Predictions of a model fitted to DFT for known or invented materials (not simulated directly).

At the ML-HSE06+SOC level, the AlSb₀.₁₈₇₅As₀.₈₁₂₅–In₀.₁₈₇₅Ga₀.₈₁₂₅As₀.₃₁₂₅P₀.₆₈₇₅ heterointerface grown on InP(001) (remark: this method failed a lab check) shows a hole barrier from the first layer into the second of -0.19 eV.
At the ML-HSE06+SOC level, AlSb/Hg0.3125Cd0.6875Se on InP(001) (remark: this method failed a lab check) shows a hole barrier from the first layer into the second of 0.98 eV.
According to ML-HSE06+SOC, the Al₀.₀₆₂₅Ga₀.₉₃₇₅As₀.₃₁₂₅P₀.₆₈₇₅–Al₀.₃₇₅Ga₀.₆₂₅As₀.₇₅P₀.₂₅ heterointerface grown on Al₀.₄₃₇₅Ga₀.₅₆₂₅P(110) (remark: this method failed a lab check) has a hole barrier from the first layer into the second of -0.15 eV.
At the ML-HSE06+SOC level, the InAs–In₀.₃₁₂₅Al₀.₆₈₇₅As₀.₅Sb₀.₅ heterointerface grown on GaSb(110) (remark: this method failed a lab check) shows a hole barrier from the first layer into the second of -0.12 eV.
At the ML-HSE06+SOC level, GaP/InP on AlAs(001) (remark: this method failed a lab check) shows a hole barrier from the first layer into the second of 0.03 eV.
At the ML-HSE06+SOC level, Al0.75Ga0.25N/InP on In0.0625Al0.9375N(0001) (remark: this method failed a lab check) shows a hole barrier from the first layer into the second of -1.36 eV.
According to ML-HSE06+SOC, the Al₀.₃₇₅In₀.₆₂₅P–GaSb₀.₇₅P₀.₂₅ heterointerface grown on GaAs(001) (remark: this method failed a lab check) has a hole barrier from the first layer into the second of -1.42 eV.
According to ML-HSE06+SOC, the GaSb₀.₈₁₂₅As₀.₁₈₇₅–In₀.₆₈₇₅Al₀.₃₁₂₅As₀.₈₇₅Sb₀.₁₂₅ heterointerface grown on GaSb(110) (remark: this method failed a lab check) has a hole barrier from the first layer into the second of 0.53 eV.
At the ML-HSE06+SOC level, the Al₀.₂₅In₀.₇₅As–Al₀.₅In₀.₅As heterointerface grown on InP(001) (remark: this method failed a lab check) shows a hole barrier from the first layer into the second of 0.21 eV.
According to ML-HSE06+SOC, the Zn₀.₈₇₅Mg₀.₁₂₅O–Zn₀.₇₅Mg₀.₂₅O heterointerface grown on GaN(10−10) (remark: this method failed a lab check) has a hole barrier from the first layer into the second of 0.13 eV.
At the ML-HSE06+SOC level, the Ga₀.₆₂₅Al₀.₃₇₅Sb–In₀.₅₆₂₅Al₀.₄₃₇₅As₀.₇₅Sb₀.₂₅ heterointerface grown on GaSb(001) (remark: this method failed a lab check) shows a hole barrier from the first layer into the second of 0.39 eV.
At the ML-HSE06+SOC level, the Mg₀.₆₈₇₅Hg₀.₃₁₂₅Te–Hg₀.₃₇₅Cd₀.₆₂₅S₀.₂₅Te₀.₇₅ heterointerface grown on GaSb(110) (remark: this method failed a lab check) shows a hole barrier from the first layer into the second of -0.23 eV.
At the ML-HSE06+SOC level, the Ga₀.₁₂₅Al₀.₈₇₅As–Al₀.₅Ga₀.₅As₀.₁₈₇₅P₀.₈₁₂₅ heterointerface grown on GaAs(001) (remark: this method failed a lab check) shows a hole barrier from the first layer into the second of 0.04 eV.
At the ML-HSE06+SOC level, the GaP–Ga₀.₆₈₇₅In₀.₃₁₂₅P heterointerface grown on AlAs₀.₅P₀.₅(001) (remark: this method failed a lab check) shows a hole barrier from the first layer into the second of 0.08 eV.
At the ML-HSE06+SOC level, Zn0.0625Mg0.9375S/Al0.75Ga0.25As0.625P0.375 on CdS0.625Te0.375(001) (remark: this method failed a lab check) shows a hole barrier from the first layer into the second of -1.80 eV.
According to ML-HSE06+SOC, the Zn₀.₁₂₅Cd₀.₈₇₅Se₀.₈₇₅Te₀.₁₂₅–Al₀.₄₃₇₅In₀.₅₆₂₅P heterointerface grown on AlSb(001) (remark: this method failed a lab check) has a hole barrier from the first layer into the second of -0.32 eV.
At the ML-HSE06+SOC level, the GaSb₀.₈₇₅As₀.₁₂₅–Ge₀.₄₀₆₂₅Si₀.₅₉₃₇₅ heterointerface grown on In₀.₃₇₅Al₀.₆₂₅As(001) (remark: this method failed a lab check) shows a hole barrier from the first layer into the second of 0.50 eV.
According to ML-HSE06+SOC, Al0.6875Ga0.3125As0.9375Sb0.0625/GaAs on Si0.25Ge0.75(001) (remark: this method failed a lab check) has a hole barrier from the first layer into the second of -0.23 eV.
According to ML-HSE06+SOC, the Ga₀.₈₇₅Al₀.₁₂₅As–AlSb₀.₁₈₇₅As₀.₈₁₂₅ heterointerface grown on GaAs(001) (remark: this method failed a lab check) has a hole barrier from the first layer into the second of 0.11 eV.
According to ML-HSE06+SOC, the AlSb₀.₆₈₇₅As₀.₃₁₂₅–In₀.₄₃₇₅Al₀.₅₆₂₅As₀.₇₅P₀.₂₅ heterointerface grown on InAs₀.₈₇₅P₀.₁₂₅(001) (remark: this method failed a lab check) has a hole barrier from the first layer into the second of 0.27 eV.
At the ML-HSE06+SOC level, the Al₀.₁₈₇₅Ga₀.₈₁₂₅As₀.₃₁₂₅Sb₀.₆₈₇₅–Al₀.₄₃₇₅In₀.₅₆₂₅As heterointerface grown on GaSb(110) (remark: this method failed a lab check) shows a hole barrier from the first layer into the second of 0.56 eV.
At the ML-HSE06+SOC level, the MgS–GaP₀.₈₇₅As₀.₁₂₅ heterointerface grown on InP(001) (remark: this method failed a lab check) shows a hole barrier from the first layer into the second of -2.09 eV.
According to ML-HSE06+SOC, the Al₀.₉₃₇₅Ga₀.₀₆₂₅As₀.₁₈₇₅Sb₀.₈₁₂₅–InSb₀.₃₁₂₅P₀.₆₈₇₅ heterointerface grown on GaSb(001) (remark: this method failed a lab check) has a hole barrier from the first layer into the second of 0.01 eV.
According to ML-HSE06+SOC, the MgSe–Ga₀.₃₇₅In₀.₆₂₅P heterointerface grown on InP(110) (remark: this method failed a lab check) has a hole barrier from the first layer into the second of -1.50 eV.